Estimates for ideal, clean interfaces

P4/mmm TiAl(001) on P4/mbm Ta3B2(111) was studied in surrogate r2SCAN+rVV10, where its W<sub>sep</sub> equals 5.17 J/m2.
Within surrogate r2SCAN+rVV10, a film of hexagonal Sc<sub>5</sub>Ge<sub>3</sub> (10-11) on anti-ThCr2Si2-type La<sub>2</sub>BiO<sub>2</sub> (103) is found to have a W<sub>sep</sub> of 1.62 J/m2.
a film of orthorhombic MoP<sub>2</sub> (021) on δ-Ni<sub>2</sub>Si (001) was studied in surrogate r2SCAN+rVV10, where its W<sub>sep</sub> equals 2.99 J/m2.
Within surrogate r2SCAN+rVV10, a film of tetragonal WSi<sub>2</sub> (101) on trigonal SrSb<sub>2</sub>O<sub>6</sub> (11-20) (remark: this method failed a lab check: work of separation) is found to have a W<sub>sep</sub> of 2.51 J/m2.
Within surrogate r2SCAN+rVV10, Sc(0001) on ZrN(001) (rock salt structure) (remark: this method has passed no lab check, and failed one on pairs that react) is found to have a W<sub>sep</sub> of 2.67 J/m2.
Within surrogate r2SCAN+rVV10, I4/m Ti4O5(101) on Fm-3m CoSi2(111) is found to have a W<sub>sep</sub> of 3.74 J/m2.
a film of cubic SrO (100) on orthorhombic LaAsTe (001) was studied in surrogate r2SCAN+rVV10, where its W<sub>sep</sub> equals 0.85 J/m2.
Within surrogate r2SCAN+rVV10, a film of InSe (0001) (P6<sub>3</sub>/mmc) on orthorhombic SrZnO<sub>2</sub> (001) is found to have a W<sub>sep</sub> of 0.45 J/m2.
Within surrogate r2SCAN+rVV10, a film of antifluorite Ir<sub>2</sub>P (110) on monoclinic Ga<sub>2</sub>Se<sub>3</sub> (010) (remark: this method failed a lab check: work of separation) is found to have a W<sub>sep</sub> of 1.6 J/m2.
a film of hexagonal MgB<sub>2</sub> (0001) on fcc Ac (111) was studied in surrogate r2SCAN+rVV10, where its W<sub>sep</sub> equals 3.69 J/m2.
Within surrogate r2SCAN+rVV10, a film of hexagonal Co (0001) on body-centered tetragonal In (001) is found to have a W<sub>sep</sub> of 2.17 J/m2.
Within surrogate r2SCAN+rVV10, a film of bcc Mo (110) on hexagonal Ta<sub>3</sub>AlC<sub>2</sub> (0001) is found to have a W<sub>sep</sub> of 5.59 J/m2.
a film of cubic TaC (100) on cubic RbCl (100) was studied in surrogate r2SCAN+rVV10 (remark: this method failed a lab check: work of separation), where its W<sub>sep</sub> equals 0.42 J/m2.
Within surrogate r2SCAN+rVV10, P63/mcm Zr5Si3(10-10) on F-43m CdTe(110) (remark: this method failed a lab check: work of separation) is found to have a W<sub>sep</sub> of 1.86 J/m2.
Pnnm Pd2B(010) on P63/mmc Nb2GaC(0001) was studied in surrogate r2SCAN+rVV10, where its W<sub>sep</sub> equals 4.38 J/m2.
Within surrogate r2SCAN+rVV10, a film of tetragonal MnAl (001) on tetragonal ZnGa<sub>2</sub>Se<sub>4</sub> (100) (remark: this method failed a lab check: work of separation) is found to have a W<sub>sep</sub> of 1.4 J/m2.